The following values are all machine-learning estimates of the named functional's results, rather than calculations or measurements. Some random noise has been added.

The binding energy (drop in energy from two distant neutral defects to one neutral pair) for Ge containing a single Zn atom replacing Ge and Re on a host lattice site as nearest neighbours, according to ML-estimated HSE06, is 0.1 eV.
The predicted solute segregation energy (energy with the dopant at its preferred interface site less that with it in the semiconductor) for an extra vanadium atom between lattice sites located at the Si(111)/ZrCu5 (relaxed from COD 1524372) boundary (remark: an idealized interface), using ML-estimated r2SCAN, is -1.5 eV.
Modelling an overlayer of Pt(001) on BiOCl(001) (matlockite structure) with 7.9 atoms of Zr per square nanometre at the buried interface (remark: this method failed a lab check: a work of adhesion's change between two substrates) with ML-estimated r2SCAN+rVV10, one finds that the relaxed work of separation (cost per unit area of detaching the film, with the impurity on the more favourable face) is about 1.2 J/m².
For reference, the ML-estimated HSE06 neutral-interstitial binding energy for the defect in Si (Fd-3m) made by adding one Ni atom in an interstitial position to the dopant-decorated vacancy Sn3V is 1.7 eV.
Based on ML-estimated HSE06, the binding energy for the Sc-on-Ca substitution in the first coordination shell of Li at a site normally held by Ca in CaF2 (remark: all defects neutral) is estimated at 6.9 eV.
Within the ML-estimated r2SCAN approximation, the best-site segregation energy for an interface between RhIn and Si(001) containing B on a host lattice site (remark: an idealized interface) takes the value -1.04 eV.
What does ML-estimated r2SCAN give for the separation energy per unit area (after relaxation, impurity kept on the side that minimizes the energy) of the In(101)/CeO2(111) (fluorite structure) junction incorporating an amount of Al equivalent to 1.11 ML (remark: not checked against measurements)? 1.30 J/m2.
Density functional theory with ML-estimated HSE06 puts the neutral-pair binding energy (positive when the pair is more stable than its separate neutral parts) for Ge with substitutional Sr on the Ge site sitting right next to substitutional Al on the Ge site at 0.7 eV.
ML-estimated r2SCAN | a single Ge atom replacing Si at the interface of TaGe2 on Si(001) (remark: an idealized interface) | segregation energy per dopant atom | 0.00 eV
Q: What is the ML-estimated r2SCAN segregation energy per atom (most stable interface position minus a position inside the semiconductor) for S on the Si sublattice at the plane of contact between HfGe (FeB type) and Si(001) (remark: an idealized interface)? A: -2.31 eV.
